Values estimated by a neural network (not simulated directly):

1. Mg6Nb4PN9 in C2/m: ML-r2SCAN meta-GGA resistivity × MFP along the best axis 16 ×10⁻¹⁶ Ω m²
2. Mn₃VZn₂Pd₈Ru₅ in #6: ML-r2SCAN meta-GGA resistivity × MFP along the best axis 13 ×10⁻¹⁶ Ω m²
3. GaMgCr₄Al₂ in #123: ML-r2SCAN meta-GGA resistivity × MFP along the best axis 21 ×10⁻¹⁶ Ω m²
4. Ti3Co2Pd2P4 in Pm: ML-r2SCAN meta-GGA resistivity × MFP along the best axis 25 ×10⁻¹⁶ Ω m²
5. ZrFeGa₂ in #118: ML-r2SCAN meta-GGA resistivity × MFP along the best axis 44 ×10⁻¹⁶ Ω m²
6. Hf₂ZrCu₃ in #65: ML-r2SCAN meta-GGA resistivity × MFP along the best axis 12 ×10⁻¹⁶ Ω m²
7. Ga₆PdIr in #139: ML-r2SCAN meta-GGA resistivity × MFP along the best axis 11 ×10⁻¹⁶ Ω m²
8. LaHf₂ScRuPt₉ in #123: ML-r2SCAN meta-GGA resistivity × MFP along the best axis 18 ×10⁻¹⁶ Ω m²